Formula	Space group	Theory	Remark	Result
orthorhombic PdPt₈In₂	No. 71	ML-DFT-r2SCAN	-	E_f -0.27 eV atom⁻¹
Imma Ca3GeO(110) on Fd-3m C(110)	-	ML-r2SCAN+rVV10	this method failed a lab check	interface separation energy 2.45 J m⁻²